Machine-learning estimates, not calculations

Q: What does ML-r2SCAN+rVV10 give for ThGe(100) deposited on LaCu2(10-11)?
A: The interface separation energy is 1.9 J m-2.

Q: What does ML-r2SCAN+rVV10 give for HoN(100) deposited on Ca3PN(100)?
A: The interface separation energy is 1.15 J m-2.

Task: estimate the ML-r2SCAN+rVV10 result for Mo(100) deposited on TiGe2(001).
Answer: interface separation energy 4.18 J m-2

Task: estimate the ML-r2SCAN+rVV10 result for Pm-3m YPt3(110) on P4/mmm BaNb4O6(001).
Answer: interface separation energy 1.89 J m-2

Task: estimate the ML-r2SCAN+rVV10 result for Ta2Se(001) deposited on YbIn(110).
Answer: interface separation energy 0.95 J m-2

Task: estimate the ML-r2SCAN+rVV10 result for ZrRu(100) deposited on V3Ge(110).
Answer: interface separation energy 5.46 J m-2

Q: What does ML-r2SCAN+rVV10 give for Fm-3m PbS(100) on Fm-3m Li2S(111)?
A: The interface separation energy is 0.33 J m-2.

Q: What does ML-r2SCAN+rVV10 give for I4/mmm In(001) on Pm-3m FeRh(100)?
A: The interface separation energy is 2.7 J m-2.

Task: estimate the ML-r2SCAN+rVV10 result for Cu2GeTe3(010) deposited on NaBr(110) (remark: this method failed a lab check: work of separation).
Answer: interface separation energy 0.51 J m-2

Task: estimate the ML-r2SCAN+rVV10 result for Fm-3m HgF2(110) on P4/mmm TlAlF4(001).
Answer: interface separation energy 0.36 J m-2

Q: What does ML-r2SCAN+rVV10 give for Po(100) deposited on NaF(100) (remark: this method failed a lab check: work of separation)?
A: The interface separation energy is 0.22 J m-2.

Task: estimate the ML-r2SCAN+rVV10 result for Pm-3m MgAg(100) on P4/mcc NbTe4(110).
Answer: interface separation energy 1.35 J m-2